In place of calculations or measurements, all entries below give a machine-learned model's estimate of what the named method would yield. Some random noise has been added.

Surrogate r2SCAN+rVV10 work of separation (relaxed, with the impurity staying on whichever surface gives the lower energy) for the Au(111)/ζ-Fe2N-type W2C(111) boundary decorated with an amount of S equivalent to 0.38 ML (remark: this method has passed no lab check, and failed one on pairs that react): about 0.88 J/m2.
Our surrogate r2SCAN+rVV10 estimate of the relaxed adhesion energy (work per area to split the interface, minimized over which surface keeps the impurity) for a layer of Rh(111) on a substrate of YF3(010) (β-YF3 structure) with 1.2e15 atoms/cm² of Cl sandwiched between them (remark: this method failed a lab check: a work of adhesion's change between two substrates) is about 0.2 J/m2.
We report the surrogate r2SCAN segregation energy (dopant energy at the best interface site minus that inside the semiconductor) for a single Nb interstitial at the interface of Si(111) with an overlayer of V3Ge (remark: an idealized interface) as -3.5 eV.
Density functional theory with surrogate r2SCAN puts the work of separation after relaxation for the Co(0001)/fluorite-type CeO2(111) stack with O at 9.2 atoms per nm² between the layers (remark: not checked against measurements) at about 0.6 J/m2.
For an interstitial vanadium atom located at the Ge(001)/VNi2 boundary (remark: an idealized interface), the surrogate r2SCAN segregation energy per atom (most stable interface position minus a position inside the semiconductor) is -2.57 eV.
